According to ML-r2SCAN+rVV10, HoMoO4Br in C2/m (remark: 4f levels left out) has an estimated hydrostatic deformation potential of the lowest direct gap (dE/d ln V) of 0.1 eV.

According to ML-r2SCAN+U, MgAl2VO6 in P1 has an estimated hydrostatic deformation potential of the lowest direct gap (dE/d ln V) of 1.1 eV.

At the ML-r2SCAN+rVV10 level, LaSn10Ge10BiH10O18 in P-1 shows an estimated hydrostatic deformation potential of the lowest direct gap (dE/d ln V) of 3.3 eV.

At the ML-DFT (r2SCAN) level, cubic barium calcium tungstate shows an estimated hydrostatic deformation potential of the lowest direct gap (dE/d ln V) of -1.6 eV.

According to ML-r2SCAN+U, CeAgP4O12 in P21/c has an estimated hydrostatic deformation potential of the lowest direct gap (dE/d ln V) of 0.6 eV.

According to ML-r2SCAN+rVV10, ordered La3Te1.5Se1.5N in Pnma has an estimated hydrostatic deformation potential of the lowest direct gap (dE/d ln V) of 2.1 eV.

At the ML-r2SCAN+rVV10 level, Tl8H12CoN2O4S in Pmc21 shows an estimated hydrostatic deformation potential of the lowest direct gap (dE/d ln V) of 1.5 eV.

According to ML-r2SCAN+rVV10, SrThP2O8 in P42/mbc has an estimated hydrostatic deformation potential of the lowest direct gap (dE/d ln V) of -4.7 eV.

At the ML-r2SCAN+U level, Sr3BRhO6 in P-4m2 shows an estimated hydrostatic deformation potential of the lowest direct gap (dE/d ln V) of -2.1 eV.

At the ML-DFT (r2SCAN) level, Na5Co2Te4Br in I4mm shows an estimated hydrostatic deformation potential of the lowest direct gap (dE/d ln V) of 1.1 eV.

According to ML-DFT (r2SCAN), Pr2Mn3As4S12 in P-1 (remark: 4f levels left out) has an estimated hydrostatic deformation potential of the lowest direct gap (dE/d ln V) of 2.9 eV.

According to ML-DFT (r2SCAN), Na4Li2V3Cu3Se12 in P1 has an estimated hydrostatic deformation potential of the lowest direct gap (dE/d ln V) of 0.2 eV.

According to ML-r2SCAN+rVV10, C4F6CuO5 in Pmn21 has an estimated hydrostatic deformation potential of the lowest direct gap (dE/d ln V) of 0.3 eV.

At the ML-DFT (r2SCAN) level, Rb3BaAs3S10 in P21/m shows an estimated hydrostatic deformation potential of the lowest direct gap (dE/d ln V) of 0.9 eV.

At the ML-r2SCAN+rVV10 level, CsTeO2F in P21/c shows an estimated hydrostatic deformation potential of the lowest direct gap (dE/d ln V) of 1.3 eV.

At the ML-DFT (r2SCAN) level, Lu2WO6 in P212121 shows an estimated hydrostatic deformation potential of the lowest direct gap (dE/d ln V) of -0.8 eV.